Formula; Symmetry; Case; Theory; Remark; Result
TiRu on top of alumina; -; -; ML-r²SCAN; "a learned potential made the glass; this method failed a lab check"; effective work function (EWF) 3.9 eV
GaLa4SSe2; #10; -; ML-r2SCAN+rVV10; -; bulk modulus 68 GPa
Fddd TiSi2(111) on R-3m SnSb2Te4(0001); -; -; ML-r2SCAN+rVV10 with HSE06 band edges; this method failed a lab check; electron Schottky barrier -0.1 eV
In0.5Ga0.5P/Si0.53125Ge0.46875 on Si0.5Ge0.5(001); -; -; ML-HSE06 with spin–orbit coupling; this method failed a lab check; conduction band offset Ec(Si0.53125Ge0.46875) − Ec(In0.5Ga0.5P) -0.3 eV
O30Te9W; #119; -; ML-r²SCAN; -; εs 13
MnSi; #198; -; ML-r²SCAN; without LO-TO splitting; highest optical phonon frequency at Γ 447 1/cm
Al0.25Ga0.75As0.6875P0.3125–gallium arsenide heterointerface grown on GaAs(110); -; -; ML-HSE06 with spin–orbit coupling; this method failed a lab check; conduction band offset Ec(GaAs) − Ec(Al0.25Ga0.75As0.6875P0.3125) -0.3 eV
amorphous Zn0.72Sn0.16In0.07Ge0.05O1.245; -; -; ML-r²SCAN; a learned potential made the glass; static dielectric constant ε0 14
In2N4SiZn; #31; (120)-oriented surface; ML-r2SCAN+rVV10; -; γ_surf 1.8 J m-2
chromium monosilicide on silicon(111), with Ga segregation; -; -; ML-r²SCAN; -; interface energy E_int 1.3 J m-2
VRu2B; Cmcm; -; ML-r²SCAN; -; bulk modulus 300 GPa
CuPd(110)/ditantalum boride (101) interface; -; -; ML-r2SCAN+rVV10; this method failed a lab check; interface separation energy 4.4 J m-2
amorphous Sn0.66Ga0.29In0.05O1.83; -; -; ML-r2SCAN+rVV10; a learned potential made the glass; mass per unit volume 6.3 g/cc
Ho26Hf2ZnIr29C4; P31m; -; ML-r²SCAN; -; Drude plasma frequency 2.4 eV
AlCr2Ir2MoW; #38; -; ML-r²SCAN; -; shear modulus 126 GPa
amorphous Ge20Se67S13; -; -; ML-r2SCAN+rVV10; a learned potential made the glass; per-atom formation energy -0.1 eV per atom